* amorphous Zr45Ti31Hf24 oxide: ML-r²SCAN with HSE06's shift (remark: a learned potential made the glass; this method failed a lab check) estimated Tauc gap 4.34 eV
* Pd(001)/LiCl(001) (rock salt type) stack: ML-r²SCAN+rVV10 with HSE06 band edges electron barrier 4.10 eV
* Na$_{2}$Gd$_{6}$Nb$_{4}$SbO$_{21}$ (No. 10): ML-r²SCAN shear modulus 62 GPa
* Na$_{2}$PuS$_{3}$ (No. 12): ML-r²SCAN static permittivity 14.4
* NiZn4 (I4/m): ML-r²SCAN bulk modulus 125 GPa
* chalcopyrite ZnSiN$_{2}$, (110) facet, from the bulk band edges: ML-r²SCAN ionization potential 6.55 eV
* Ag$_{3}$As (No. 2): ML-r²SCAN, quasi-harmonic to first order mean linear thermal expansion at 300 K by r2SCAN 22.9 10⁻⁶/K
* amorphous silicon aluminum boron oxynitride (Si$_{0.72}$Al$_{0.17}$B$_{0.11}$O$_{1.218}$N$_{0.428}$): ML-r²SCAN+rVV10 (remark: a learned potential made the glass) Young's modulus 107 GPa
* amorphous Al$_{0.69}$Ga$_{0.29}$P$_{0.02}$O$_{x}$: ML-r²SCAN+rVV10 (remark: a learned potential made the glass) formation energy -2.83 eV/atom
* P4/nmm SrHBr(001) on R-3m Ga4C3(0001): ML-r²SCAN+rVV10 (remark: this method failed a lab check) work of separation 0.29 J/m²
* amorphous SiO2/HfO2 with an oxide layer of 75% Mo and 25% Ga: ML-r²SCAN (remark: a learned potential made the glass; this method failed a lab check; the HfO2 is largely crystalline) threshold shift -0.110 V
* triclinic Fe$_{3}$Al$_{2}$Si$_{3}$(001) on a monoclinic V$_{2}$O$_{5}$(001) substrate: ML-r²SCAN+rVV10 (remark: this method failed a lab check) work of separation 2.54 J/m²
* amorphous Se$_{0.39}$Te$_{0.29}$Ge$_{0.16}$Sb$_{0.16}$: an ML model of a learned potential density 4.95 g/cm³
* hexagonal TaS$_{2}$(0001)/orthorhombic Ca$_{3}$SiO(110) contact: ML-r²SCAN+rVV10 with HSE06 band edges (remark: this method failed a lab check) electron barrier 0.64 eV
* CaAl$_{2}$O(BO$_{3}$)$_{2}$ (No. 155): ML-r²SCAN hole mass 9.4 m_e
* La$_{2}$WO$_{6}$ (No. 142), hydrogen at an interstitial site: ML-DD-RSH-CAM (remark: further charges may be stable) transition level above valence band (0/-1) 5.07 eV